# Approximate values from a learned model (not first-principles results)

formula  symmetry  functional  C<sub>11</sub> [GPa]
La<sub>3</sub>Ag<sub>2</sub>Au<sub>4</sub>  C2/m  ML-DFT-r2SCAN  100
Cs<sub>3</sub>Co<sub>2</sub>F<sub>7</sub>  C2  ML-r2SCAN+U  72
Zr5IrSi4  P4/mmm  ML-DFT-r2SCAN  228
Y<sub>13</sub>AlCo<sub>10</sub>Ir  P2  ML-DFT-r2SCAN  122